Values estimated by a neural network for materials that may not exist (not first-principles results).

formula, symmetry, system, functional, result
NiSe2(100) surface, "Pa-3, No. 205", -, ML-RPBE, RPBE Ead(CH3) 1.19 eV
Te3Se2, R32, (10-11) surface, ML-r2SCAN, r²SCAN adsorption energy of C 4.57 eV
Mo2LaCsO8(0001) surface, "P-3m1, No. 164", -, ML-r2SCAN, OH adsorption energy (r2SCAN) 2.56 eV
UTh2La2O10(11-23) surface, "R-3m, No. 166", -, an ML model of the study of adsorption in HSE06 (starting from r2SCAN's structures), adsorption energy E_ads of OH calculated with the HSE06 hybrid functional 1.75 eV
Zr2ScC3(105) surface, "Immm, No. 71", -, an ML model of the study of adsorption in HSE06+D4 (starting from r2SCAN's structures), adsorption energy ΔE_H calculated with HSE06+D4 -1.74 eV
Pd2Sn3Bi, P-3m1, (0001) surface, ML-r2SCAN, r²SCAN adsorption energy of O 1.03 eV
Mn5Al2B2, Cmce, (001) surface, ML-RPBE, RPBE Ead(CH3) 0.38 eV
C16H15NO3, P-1, (001) surface, an ML model of the study of adsorption in HSE06+D4 (starting from r2SCAN's structures), adsorption energy ΔE_O calculated with HSE06+D4 2.56 eV